# Output of a DFT surrogate for known or invented materials

1. Sr3Ga4Se9 (strontium gallium selenide) (No. 35), Sr–Ga antisite pair, charge: 0: ML-r2SCAN meta-GGA energy to exchange two nearby atoms 2.57 eV
2. YAuS2 (yttrium gold sulfide) (No. 8), (010) slab: ML-r2SCAN meta-GGA ionization energy 5.43 eV
3. Pb(111)/LaPO4(010) stack: ML-r2SCAN+rVV10 with HSE06 band edges electron barrier 3.36 eV
4. Zn3In2Gd12S24 (zinc indium gadolinium sulfide) (No. 119): ML-r2SCAN meta-GGA (remark: without LO-TO splitting) highest zone-center phonon 360 cm⁻¹
5. a-Ni52Zr48: ML-r2SCAN meta-GGA (remark: a learned potential made the glass) formation energy -0.32 eV/atom
6. CaMg(AsO4)F (C2/c), Fe on Mg's site: ML-HSE06 hybrid DFT (remark: further charges may be stable) transition level above valence band (+1/0) 2.86 eV
7. VB2/In2AsP(110) interface: ML-r2SCAN meta-GGA interface energy 1.63 J/m²
8. La6Ni5Sb2O9F16 (No. 15): ML-r2SCAN+U+rVV10 predicted band gap 3.31 eV